Every entry in this file is a machine-learned estimate of what the listed functional would return, not a calculated or measured result. Some random noise has been added.

Our ML-HSE06 estimate of the pair binding energy (> 0 is attractive) for neutral defects for a vacancy–chromium defect pair (Vac<sub>Si</sub>–Cr<sub>i</sub>) in diamond cubic silicon (Fd-3m) is 3.0 eV.
The ML-HSE06 functional places the total complex binding energy (summed formation energies of the neutral constituents minus that of the neutral cluster) for the dopant-decorated vacancy NAl2V in diamond cubic silicon (Fd-3m, cubic) at about 4.72 eV.
Note on interstitial Co next to interstitial Cu in diamond-cubic Ge (Fd-3m): pairing energy (positive = bound) for neutral defects with ML-HSE06 is 1.1 eV.
Turning to an O–Ni defect pair (O_i–Ni_Ge) in zinc blende Si0.5Ge0.5 (F-43m, no. 216, long-range-ordered alloy), the ML-HSE06 binding energy of the complex for neutral pair from neutral constituents (> 0 is attractive) amounts to 0.7 eV.
The ML-HSE06 value of the binding energy (neutral pair from neutral constituents, > 0 is attractive) for the Au-Cl pair (AuSi–ClSi) in diamond cubic Si is 2.3 eV.
Method: ML-HSE06; property: capture energy (drop in energy on adding one neutral interstitial to the neutral cluster); structure: the complex formed when an interstitial Cr atom joins a vacancy decorated with four Bi on adjacent substitutional sites in elemental silicon-I; value: 0.63 eV.
In this work, the E_b (positive means attraction) for neutral pair from neutral constituents for a substitutional Br atom paired with a substitutional Al atom in diamond cubic elemental silicon (Fd-3m) at the ML-HSE06 level is 2.1 eV.
Method: ML-HSE06; property: capture energy (drop in energy on adding one neutral interstitial to the neutral cluster); structure: one Nb atom in an interstitial position held at the NV complex in Ge; value: 4.3 eV.
Going by ML-HSE06, the incremental binding energy (separate cluster and interstitial minus the combined complex, all neutral) for a vacant site bordered by two Sn in substitutional positions in diamond-cubic Ge after capturing the B_i defect should be 4.9 eV.
The ML-HSE06 prediction for the attachment energy (one extra neutral interstitial joining a neutral cluster, positive if bound) of the complex formed when one Sc atom in an interstitial position joins a cluster of four Be substituted next to a vacancy in diamond cubic Si (Fd-3m) is about 2.7 eV.
Estimated pairing energy (positive = bound) for neutral defects for substitutional rhenium next to an interstitial platinum atom in Si-I (ML-HSE06): about 3.0 eV.
As for an aluminum–tantalum defect pair (Al_Ge–Ta_Ge) in zinc-blende SiGe (ordered alloy), the complex binding energy (positive = bound) for neutral pair from neutral constituents with ML-HSE06 comes out at 1.43 eV.
For the total association energy (energy released when the vacancy and all dopants come together, all species neutral) of a vacancy whose nearest neighbours include two N and one Ge in Si-I, ML-HSE06 yields 5.30 eV.
We report the ML-HSE06 neutral-interstitial binding energy for vanadium at an interstitial site held at a vacancy with two B on neighbouring lattice sites in germanium as about 4.3 eV.
For Br on Si's site next to In on Si's site in zinc-blende SiGe (F-43m, an ordered alloy), the binding energy (positive if they attract) (between neutral defects) at the ML-HSE06 level of theory is 1.3 eV.
